Machine-learning estimates, not calculations

With estimated r²SCAN+rVV10, we obtain for Im-3m Mo(110) on R-3m Y2C(0001) a work of separation W_sep of 3 J/m².
With estimated r²SCAN+rVV10, we obtain for Fm-3m Rh(100) on P-6m2 LiPd(10-10) a work of separation W_sep of 3.9 J/m².
With estimated r²SCAN+rVV10, we obtain for Ibam V6Si5(010) on P-6m2 WC(10-11) a work of separation W_sep of 4.6 J/m².
With estimated r²SCAN+rVV10, we obtain for R-3m KSmS2(10-14) on F-43m CuI(100) a work of separation W_sep of 0.6 J/m².
Calculations on P63/mmc Zr(0001) on P-3m1 ZrTe2(0001) with estimated r²SCAN+rVV10 yield a work of separation W_sep of 1.8 J/m².
With estimated r²SCAN+rVV10, we obtain for a NiAl(110)/Sr2NI(10-14) stack (remark: this method failed a lab check: work of separation) a work of separation W_sep of 1.1 J/m².
With estimated r²SCAN+rVV10, we obtain for Pb(111) on TiSi-ended Ti5Si3(10−11) (Mn5Si3 structure) (remark: this method has passed no lab check, and failed one on pairs that react) a work of separation W_sep of 1.7 J/m².
Calculations on an Ag(111)/As(0001) stack with estimated r²SCAN+rVV10 yield a work of separation W_sep of 0.9 J/m².
With estimated r²SCAN+rVV10, we obtain for P-6m2 LiPd(10-11) on P63/mmc Mo2GaC(10-12) a work of separation W_sep of 2.5 J/m².
Calculations on Cd(0001) on top of ZrO2(−111) (baddeleyite type) with estimated r²SCAN+rVV10 (remark: this method failed a lab check: a work of adhesion's change between two substrates) yield a work of separation W_sep of 0.5 J/m².
With estimated r²SCAN+rVV10, we obtain for an In(101)/TaNi2(110) stack a work of separation W_sep of 2.6 J/m².
Calculations on a ScS(100)/Ta5N6(10-10) stack with estimated r²SCAN+rVV10 yield a work of separation W_sep of 3.1 J/m².